compound; symmetry; system; method; result
tetragonal BaAu2Sn2; I4/mmm; neutral barium vacancy defect (Vac_Ba), Ba-rich growth conditions; ML-DFT-r2SCAN; energy of formation 3.80 eV
Ta2ReB2; P4/mbm; (311) surface; ML-RPBE; N adsorption energy (RPBE) -1.71 eV